Neural-network predictions (not calculations)

* Ba3GdHo9O18 (P63/m): ML-r2SCAN basal-plane hole effective mass 7.3 m_e
* Nd2 O2 Se1 (P3̄m1, #164): ML-r2SCAN basal-plane hole effective mass 0.64 m_e
* Cs4 F6 Pb1 (R3̄c, #167): ML-r2SCAN basal-plane hole effective mass 8.1 m_e
* As2 Co4 Sb2 Zr3 (I4̄2m, #121): ML-r2SCAN basal-plane hole effective mass 1.31 m_e
* Ba1 Cs3 F9 Pb2 (P3̄m1, #164): ML-r2SCAN basal-plane hole effective mass 0.81 m_e
* Eu1 O6 Sb1 Sn1 (P312, #149): ML-r2SCAN basal-plane hole effective mass 4.9 m_e
* CaTiTeO6 (P-31c): ML-r2SCAN basal-plane hole effective mass 7.5 m_e
* Hg1 K1 O9 P3 (P6̄c2, #188): ML-r2SCAN basal-plane hole effective mass 5.7 m_e
* Fe1 Fr2 H6 Mg1 (P3̄m1, #164): ML-r2SCAN basal-plane hole effective mass 33 m_e
* H1 S3 Sr2 Y1 (I4mm, #107): ML-r2SCAN basal-plane hole effective mass 1.24 m_e
* Rb2KAl3F12 (R-3m): ML-r2SCAN basal-plane hole effective mass 20.0 m_e
* O12 Rb1 Sn2 V3 (R3̄, #148): ML-r2SCAN basal-plane hole effective mass 8.5 m_e
* RbSrLiSnS4 (P3): ML-r²SCAN+rVV10 basal-plane hole effective mass 2.71 m_e
* I6 Li2 Mn1 Pb1 (R3̄, #148): ML-r²SCAN+U+rVV10 basal-plane hole effective mass 1.37 m_e
* Fe1 O6 Sn1 U1 (P4₂nm, #102): ML-r²SCAN+U basal-plane hole effective mass 25.7 m_e
* Au1 Co1 H6 Rb2 (I4/mmm, #139): ML-r2SCAN basal-plane hole effective mass 4.0 m_e
* PrMnSbO (P4/nmm): ML-r2SCAN basal-plane hole effective mass 0.38 m_e
* Cl2 I4 Te1 Tl2 (I4/mmm, #139): ML-r²SCAN+rVV10 basal-plane hole effective mass 0.85 m_e
* Cd1 H1 I1 S1 (P6₃mc, #186): ML-r²SCAN+rVV10 basal-plane hole effective mass 0.89 m_e
* Fe1 Ga1 Mg3 O6 (R3m, #160): ML-r2SCAN basal-plane hole effective mass 2.45 m_e
* Cr1 F6 Ge1 Tl1 (P312, #149): ML-r²SCAN+U+rVV10 basal-plane hole effective mass 4.1 m_e
* GaNb3(PO4)6 (R3): ML-r²SCAN+U basal-plane hole effective mass 12.4 m_e
* O7 Si2 Sr3 (I4/mmm, #139): ML-r2SCAN basal-plane hole effective mass 1.74 m_e
* Al1 O6 Tm1 W1 (P3̄1c, #163): ML-r2SCAN basal-plane hole effective mass 5.2 m_e
* F12 K1 Sc3 Tl2 (R3̄m, #166): ML-r2SCAN basal-plane hole effective mass 7.9 m_e
* F4 S1 (I4/mmm, #139): ML-r²SCAN+rVV10 basal-plane hole effective mass 3.6 m_e
* B1 C24 F20 Sr1 (I4̄2m, #121): ML-r²SCAN+rVV10 basal-plane hole effective mass 10.0 m_e
* B12 Cl1 Fr3 H12 (R3̄m, #166): ML-r2SCAN basal-plane hole effective mass 3.3 m_e
* Ba1 O6 Ru1 Te1 (P312, #149): ML-r2SCAN basal-plane hole effective mass 2.91 m_e
* FrTl(SeO4)2 (R-3): ML-r2SCAN basal-plane hole effective mass 5.8 m_e
* Hf3 Mg1 Ni1 O9 Zn1 (P3, #143): ML-r²SCAN+U basal-plane hole effective mass 8.2 m_e
* Mn1 S1 Te1 Zn1 (R3m, #160): ML-r2SCAN basal-plane hole effective mass 0.51 m_e